Compound, Space group, System, Theory, Result
Ba4NiFeSn2O12, R-3m, -, ML-r2SCAN+U, modulus of the electron spin polarization P(EF) 88.3 %
CaTcO4H, C2/m, -, ML-r2SCAN shifted to the HSE06 gap, static electronic birefringence 0.050
HgP2, P63/mmc, -, ML-r2SCAN+rVV10 shifted to the HSE06 gap, refractive index along the c axis at 589 nm 3.39
MgZn2Ag3Sb6, I4/mcm, -, ML-r²SCAN, C66 17.5 GPa
Tl4FeNiAs4S10, Cmce, -, ML-r²SCAN, C13 17 GPa
DyAl2Co3Ni8P3, F-43m, -, ML-r²SCAN, ε″(633 nm) 19.0
PdPt2Ag, Imma, -, ML-r²SCAN, optical absorption per unit volume of a small spherical particle in water between 700 and 1350 nm 2.86 μm²/μm³
Pd5CdSe, P4/mmm, -, ML-r²SCAN, universal anisotropy index A^U 0.45
SrScHRuCl7, R3m, -, ML-r2SCAN+rVV10, E_ZPE 48.1 meV/atom
LaFeCo2, P2/m, -, ML-r²SCAN, ε1 at 633 nm 0.1
Cs3AsO4, P63, at 300 K, ML-r²SCAN, lattice thermal diffusivity 0.379 mm²/s
Mg3Te2, R32, -, ML-r²SCAN, constant-volume specific heat capacity at 298 K 0.361 J/(g K)